Surrogate-model predictions

ML-r2SCAN+rVV10 gives MgPd(110) [Pm-3m] on a Bi₂Te₃(0001) [R-3m] substrate (remark: this method failed a lab check: work of separation) a work of separation (WoS) of 0.92 J/m2. ML-r2SCAN+rVV10 predicts that V(110) [Im-3m] on a MnTe(0001) [P6₃/mmc] substrate (remark: this method failed a lab check: work of separation) has a work of separation (WoS) of 2 J/m2. ML-r2SCAN+rVV10 gives Fm-3m TaN(100) on C2/m TaAs2(20-1) a work of separation (WoS) of 2.13 J/m2. ML-r2SCAN+rVV10 predicts that P-1 Bi4O7(100) on P-3m1 Pr2O3(0001) has a work of separation (WoS) of 1.73 J/m2. ML-r2SCAN+rVV10 gives Au(111) [Fm-3m] on a PaIr₃(100) [Pm-3m] substrate a work of separation (WoS) of 2.93 J/m2. ML-r2SCAN+rVV10 predicts that the Mo₂N(001)–Co(0001) interface (remark: this method has passed no lab check, and failed one on pairs that react) has an interfacial cleavage energy of 3.66 J/m2. ML-r2SCAN+rVV10 gives RbF(100) [Fm-3m] on an AgScO₂(01-12) [R-3m] substrate a work of separation (WoS) of 0.58 J/m2. ML-r2SCAN+rVV10 gives GdVO₄(100) [I4₁/amd] on a BeSe(111)A [F-43m] substrate a work of separation (WoS) of 1.23 J/m2. ML-r2SCAN+rVV10 predicts that InF₃(10-14) [R-3c] on an InTaO₄(110) [P2/c] substrate has a work of separation (WoS) of 2.22 J/m2. ML-r2SCAN+rVV10 gives the MoO₂(100)–Pt₃Sn(111) interface (remark: this method has passed no lab check, and failed one on pairs that react) an interfacial cleavage energy of 1.68 J/m2. ML-r2SCAN+rVV10 predicts that Fm-3m InTe(111) on P63/mmc Tc(10-10) has a work of separation (WoS) of 2.21 J/m2. ML-r2SCAN+rVV10 predicts that LaCuO₃(01-12) [R-3c] on a ZnAl₂Se₄(001) [I-4] substrate (remark: this method failed a lab check: work of separation) has a work of separation (WoS) of 1.98 J/m2. ML-r2SCAN+rVV10 predicts that Pmn21 Ag3PS4(100) on P213 OsSi(100) has a work of separation (WoS) of 1.83 J/m2. ML-r2SCAN+rVV10 gives P63/mmc MoTe2(0001) on F-43m InAs(100) a work of separation (WoS) of 0.33 J/m2. ML-r2SCAN+rVV10 predicts that P63/mmc Cr2AlC(0001) on P63mc AlN(11-20) (remark: this method failed a lab check: work of separation) has a work of separation (WoS) of 2.84 J/m2. ML-r2SCAN+rVV10 predicts that MgGeAs₂(110) [I-42d] on a MoS₂(0001) [P6₃/mmc] substrate has a work of separation (WoS) of 0.24 J/m2.